Machine-learning estimates, not calculations

zinc-blende GaAs, nearest-neighbour pair of one F atom in an interstitial position and the C_As substitutional defect by ML-HSE06 → binding energy for C_As(-1) + F_i(+1) → C_As–F_i(0) 0.81 eV
C in Fd-3m, complex of substitutional B on the C sublattice and a V_C vacancy by surrogate HSE06 → binding energy (positive if they attract) (between neutral defects) 3.88 eV